Please note that all values here are machine-learned estimates of the indicated method's results, not actual calculations or measurements. Some random noise has been added.

The entry for an interstitial F atom and one B atom in an interstitial position in adjacent positions in the hafnon, HfSiO4 lattice records the ML-HSE06 binding energy (energy released when two neutral defects form a neutral pair) as 6.65 eV.
Evaluating the neutral binding energy (referenced to the two isolated neutral defects, positive if pairing is favoured) for P on the O sublattice and a vacancy on the Cu sublattice in adjacent positions in the Cu2O (Pn-3m) lattice with ML-HSE06 gives 0.52 eV.
The value we adopt for the ML-HSE06 complex binding energy (sum of the two neutral formation energies minus that of the neutral pair) of the 1NN complex of Ru on the Ti sublattice with an interstitial Nb atom in anatase TiO2 is about 4.0 eV.
Property: pair binding energy (energy of the isolated neutral defects minus that of the neutral pair); system: Mg substituting for Si and the P-on-O substitution side by side in SiO2 (P3221); ML-HSE06 value: 4.8 eV.
In this work, the binding energy (separated minus paired, all defects neutral) for a single Ba atom replacing Ga in the first coordination shell of Si at a site normally held by O in Ga2O3 (C2/m) at the ML-HSE06 level is 1.8 eV.
Going by ML-HSE06, the binding energy (cost of moving the two defects far apart, all species neutral) for the nearest-neighbour configuration of the Cu_i defect and a single F atom replacing O in fluorite CeO2 should be 0.42 eV.
The table lists the ML-HSE06 neutral-state binding energy for the Mn interstitial directly beside Bi occupying one O site in θ-Al2O3 as 2.8 eV.
Note on the Pt interstitial and an interstitial Ni atom on neighbouring sites in bulk 2H-MoS2 (remark: all defects neutral): pair binding energy with ML-HSE06 is about 0.42 eV.
Using ML-HSE06, we find that the neutral-state binding energy for a defect pair in HfO2 (P21/c) with substitutional Nb on the Hf site next to one Cr atom in an interstitial position is 1.3 eV.
Property: pair dissociation energy (energy needed to split the neutral pair into isolated neutral defects); system: Sb at a site normally held by O and one F atom in place of a host O atom side by side in Cu2O (Pn-3m); ML-HSE06 value: 2.1 eV.
ML-HSE06 | monolayer WS2 with Ta occupying one W site sitting right next to one Ga atom in place of a host W atom | pair binding energy (neutral charge states, negative if unbound) | about 0.3 eV
Modelling the nearest-neighbour pair of an extra Al atom between lattice sites and Mn substituting for Mg in MgO (Fm-3m) with ML-HSE06, one finds that the complex binding energy (sum of the two neutral formation energies minus that of the neutral pair) is 3.9 eV.
ML-HSE06 puts the pair binding energy for Pd at an interstitial site immediately neighbouring the S interstitial in rutile GeO2 (remark: all defects neutral) at 3.3 eV.
Here the binding energy (drop in energy from two distant neutral defects to one neutral pair) for the Cl_i defect and an interstitial Mo atom in adjacent positions in the CaF2 lattice is given by ML-HSE06 as 7.3 eV.
